Approximate values: calculated results with some random noise added.

If you need the site energy for Si-site substitution in the third atomic plane of Si0.75Ge0.25 (referenced to the main interfacial site) for thallium occupying germanium or silicon sites at the interface of silicon grown on (001)-oriented Si0.75Ge0.25 (areal density 1.66 × 10¹⁴ cm⁻²) (remark: the alloy is an ordered stand-in), approximate HSE06 hybrid DFT gives 0.0 eV.
The value we adopt for the approximate r2SCAN meta-GGA solute-vacancy binding energy (positive = attractive) of diffusion of Nb-site Re via Nb vacancies in bcc Nb is about 0.2 eV.
For a Zr atom occupying an Al lattice site paired with a C atom occupying a N lattice site in wurtzite AlN (P63mc, #186), the energy of the lowest-lying structure found with net charge 0 and pair distance 4.37 Å, referenced to the closest pair expected from approximate r2SCAN meta-GGA is 0.46 eV.
If you need the E_bind for neutral defects (positive = bound) for a Si atom occupying a Hf lattice site paired with a Sc atom occupying a Hf lattice site in HfO2 (Pca21, #29), approximate HSE06 hybrid DFT gives about 0.57 eV.
This section concerns an interstitial fluorine atom at the interface of In0.25Ga0.75As grown on (001)-oriented GaAs (areal density 0.78 × 10¹⁴ cm⁻²), whose E(solute at interface) − E(solute in bulk GaAs) in approximate r2SCAN meta-GGA is -0.23 eV.
Estimated electron barrier from GaSe into WSe2 for WSe2 on GaSe (approximate r2SCAN+rVV10 with HSE06 band edges): -0.05 eV.
We report the approximate r2SCAN+rVV10 with HSE06 band edges hole barrier from BiNbO4 into Bi2Al4O9 for Pnna BiNbO4(010) on Pbam Bi2Al4O9(010) as 0.3 eV.
The table lists the approximate r2SCAN meta-GGA metastable (2-/-) defect level above the top of the valence band for Al on Hf's site next to C on O's site in HfZrO4 (Pc, an ordered alloy) as 2.9 eV.
The approximate HSE06 with spin–orbit coupling functional places the hole barrier from Al0.875Ga0.125N into GaN for the junction between AlxGa1−xN (x = 0.875) and GaN, strained to GaN (0001) (remark: this method failed a lab check: barrier for holes) at about -0.63 eV.
Method: approximate r2SCAN meta-GGA; property: band offset shift (Al0.5Ga0.5As − GaAs); structure: B in place of Al or Ga at the interface of Al0.5Ga0.5As on GaAs(001) (0.78×10¹⁴ per cm²); value: 0.01 eV.
Checked the approximate HSE06 hybrid DFT E_bind for O_i^0 + O_i^2+ → (O_i–O_i)^2+ (positive = bound) for the O self-interstitial paired with the O self-interstitial in monoclinic ZrO2 (P21/c, #14) and got about 0.23 eV.
Density functional theory with approximate r2SCAN with HSE06 band edges puts the n-type Schottky barrier for YB12 on Si(110) (remark: this method failed its lab check) at about 0.55 eV.
The approximate r2SCAN+rVV10 with HSE06 band edges functional places the hole barrier from SrCaGe into Ga2O3 for the SrCaGe(100)/rhombohedral Ga2O3(10-11) heterojunction at 3.70 eV.
